Learned estimates of DFT results for real and hypothetical materials:

Task: estimate the ML-r²SCAN result for tetragonal LaLu₄Cd₂ in P4₂/mnm.
Answer: K0 51.0 GPa

Task: estimate the ML-r²SCAN+rVV10 result for rhombohedral Li₄Y in R3̄m.
Answer: predicted Eg 0.00 eV

Q: What does ML-r²SCAN give for Si(001) covered by TiAl₃?
A: The interface energy per unit area is 1.06 J/m2.

Task: estimate the ML-r²SCAN result for Si(111) covered by YSb, with segregated S.
Answer: interface energy per unit area 0.19 J/m2